Values estimated by a neural network

trigonal Ge2As2Te5(0001) on top of trigonal SiO2(01-11)
functional: ML-r2SCAN+rVV10
remark: this method failed a lab check
work of separation: 0.37 J m-2

Cmcm ScGe(010) on I4/mmm Ba2PbO4(110)
functional: ML-r2SCAN+rVV10
remark: this method failed a lab check
work of separation: 2.77 J m-2

hexagonal Pm(0001) on top of δ-NbN(100)
functional: ML-r2SCAN+rVV10
remark: this method failed a lab check
work of separation: 2.54 J m-2

orthorhombic Pt2Ge3(100) on top of cubic TaN(100), fit 2
functional: ML-r2SCAN+rVV10
remark: this method failed a lab check
work of separation: 2.20 J m-2

orthorhombic Ca3VN3(010) on top of β-TeO3(12-32)
functional: ML-r2SCAN+rVV10
remark: this method failed a lab check
work of separation: 3.51 J m-2

cubic Ir(100) on top of tetragonal AgInS2(103)
functional: ML-r2SCAN+rVV10
remark: this method failed a lab check
work of separation: 2.82 J m-2

δ-Ni2Si(100) on top of cubic BP(110)
functional: ML-r2SCAN+rVV10
remark: this method failed a lab check
work of separation: 2.83 J m-2

monoclinic Cu2GeS3(010) on top of hexagonal CuScO2(11-20)
functional: ML-r2SCAN+rVV10
remark: this method failed a lab check
work of separation: 1.08 J m-2